crystal, symmetry, theory, phonon free energy Fph(200 K) [meV per atom]
Ir₃Ti₄Y₃La₃O₂₄, "P3̄1c, trigonal", ML-DFT (r2SCAN), 52.4
MnHfS₃F₁₂, "R3c, rhombohedral", ML-r2SCAN+U, 32.9
Ni₄Mg₃SrO₁₄, "P1, triclinic", ML-r2SCAN+U, 66.9
InGa4SeO5F9, R3, ML-DFT (r2SCAN), 48.9